Values estimated by a neural network for materials that may not exist

ML-r²SCAN predicts that the Mo(Cl) alloy at 900 K has a grain boundary segregation free energy of -2.2 eV.
ML-r²SCAN predicts that the Co(Ca) alloy at 650 K has a grain boundary segregation free energy of -1.5 eV.
ML-r²SCAN gives Tl in Ag at 500 K a grain boundary segregation free energy of -0.3 eV.
ML-r²SCAN predicts that the Ag(Y) alloy at 700 K has a grain boundary segregation free energy of -0.4 eV.
ML-r²SCAN predicts that the W(Tl) alloy at 650 K has a grain boundary segregation free energy of -1.9 eV.
ML-r²SCAN gives La solute in hcp Co at 900 K a grain boundary segregation free energy of -1.8 eV.
ML-r²SCAN gives the Pt(La) alloy at 700 K a grain boundary segregation free energy of -1.4 eV.
ML-r²SCAN predicts that the Ag(O) alloy at 900 K has a grain boundary segregation free energy of -0.3 eV.
ML-r²SCAN predicts that the Al(Zn) alloy at 900 K has a grain boundary segregation free energy of -0.2 eV.
ML-r²SCAN predicts that Si solute in hcp Co at 600 K has a grain boundary segregation free energy of -0.3 eV.
ML-r²SCAN gives the Co(O) alloy at 650 K a grain boundary segregation free energy of -1.0 eV.
ML-r²SCAN gives the Ag(Hf) alloy at 900 K a grain boundary segregation free energy of -0.1 eV.